These calculated values have been blurred a little, so none is exact.

The E(impurity at interface) − E(impurity in bulk Ge) that approximate r²SCAN assigns to interstitial copper at the interface of germanium grown on (001)-oriented silicon (0.84 x 10^14 cm^-2) (remark: another sort of site lies lower) is -0.5 eV.
The table lists the approximate r²SCAN E(solute at interface) − E(solute in bulk GaP) for the fluorine interstitial defect at the interface formed by GaP on the (001) face of silicon (1.69 x 10^14 cm^-2) as about -0.6 eV.
Based on approximate HSE, the binding energy E_b (positive means attraction) for neutral pair from neutral constituents for the Si(Hf)-Sr(Hf) complex in orthorhombic HfO₂ (hafnium oxide) (No. 29) (remark: the host may rearrange around Si_Hf–Sr_Hf(0)) is estimated at about 1.7 eV.
The entry for P hopping between interstitial positions in cubic MgO (magnesium oxide) (No. 225, rock-salt, q=-1) records the approximate r²SCAN 3D migration barrier as 0.8 eV.
Approximate r²SCAN change in the band discontinuities ΔE_v and ΔE_c (Al₀.₂₅Ga₀.₇₅As minus GaAs) for indium substituted for aluminum or gallium at the interface between Al₀.₂₅Ga₀.₇₅As and the GaAs(001) substrate (1.56 x 10^14 cm^-2): about 0.01 eV.
Our approximate HSE estimate of the binding energy E_b (positive means attraction) for neutral pair from neutral constituents for the V(O)-V(Si) complex in alpha-quartz silica is about 5.04 eV.
If you need the binding energy of the solute-vacancy pair (positive when bound) for Al migration by the vacancy mechanism in Rh (Fm-3m, fcc, on Rh's site, paired with a vacancy of Rh), approximate r²SCAN gives about 0.0 eV.
According to approximate r²SCAN, the binding energy E_b (positive means attraction) for Mg(Al) (q = -1) + Mg(Al) (q = 0) → (Mg(Al)-Mg(Al)) (q = -1) for the Mg(Al)-Mg(Al) complex in θ-alumina equals about 0.09 eV.
The approximate r2SCAN (VASP, relaxed, k points: 4, spin orbit: False) segregation energy E_seg from the bulk for the Sb dopant occupying Si site 3 in plane 1 of an amorphous Co₀.₅₀Si₀.₅₀ contact to Si (4 Co and 2 Si nearest neighbors, sample 2) is -1.0 eV.
Result for the TiSi/Si (110) contact, with interfacial Be (remark: this method failed its lab check), approximate r2SCAN with HSE06 band edges level, n-SBH: 1.1 eV.
Here the E_v(InSe) - E_v(MoSTe) for a bilayer with MoSTe on top of InSe (remark: this method failed a lab check: barrier for holes) is given by approximate r2SCAN+rVV10 with HSE06 band edges as about -1.80 eV.
Entry for Li hopping between interstitial positions in hexagonal Si₃N₄ (silicon nitride) (No. 176, β-phase, q=+1): approximate r²SCAN E_m along [0 0 1] = 0.01 eV.
Approximate r²SCAN E_v(In₀.₅Ga₀.₅As) - E_v(InP) for the interface between In₀.₅Ga₀.₅As and the InP(001) substrate: 0.34 eV.
Approximate r²SCAN | Mn hopping between interstitial positions in tetragonal ZrSiO₄ (zirconium silicate) (No. 141, zircon-type, q=+3, unpaired electrons: 4) | upper limit of the migration energy for three-dimensional diffusion | 1.85 eV
Within approximate HSE06 + SOC, the E_c(AlAs₀.₅₆₂₅Sb₀.₄₃₇₅) - E_c(GaAs₀.₅Sb₀.₅) for the GaSb₀.₅As₀.₅/AlSb₀.₄₃₇₅As₀.₅₆₂₅ heterojunction, coherently strained to (110)-oriented InP comes to about 0.11 eV.
For the E(solute at interface) − E(solute in bulk GaAs) for cadmium substituted for aluminum or gallium at the interface between Al₀.₂₅Ga₀.₇₅As and the GaAs(001) substrate (1.56 x 10^14 cm^-2), the approximate HSE value is about 0.02 eV.
